These calculated values have been blurred a little, so none is exact

[approximate hybrid DFT (HSE06)] monoclinic HfO2 (space group No. 14), defect pair of an aluminum dopant on a hafnium site and a nitrogen dopant on an oxygen site: E(+3/+2) - E_VBM = 1.77 eV
[approximate hybrid DFT (HSE06)] 4H-SiC (space group No. 186), defect pair of a nitrogen dopant on a carbon site and an oxygen dopant on a carbon site: binding energy Eb (N_C (q = +1) + O_C (q = 0) + 2 e⁻ → (N_C–O_C) (q = -1), > 0 is attractive) = 0.83 eV